ordered Hf$_{0.5}$Ti$_{0.5}$Fe (space group P4/mmm)
functional: ML-r2SCAN
reflectance at 550 nm: 56 %

Ca$_7$Ni$_2$La$_3$ (space group Ibca)
functional: ML-r2SCAN
reflectance at 550 nm: 57 %